compound & space group & case & method & formation energy [eV] \\
\hline
Ni5W3O12 & R3 & neutral O vacancy, O-rich & ML-r²SCAN & 4.5 \\
C$_{21}$H$_{21}$ClO$_3$Sn & R3 & neutral vacancy on the Cl sublattice (VCl), Cl-rich & ML-r²SCAN & 3.0 \\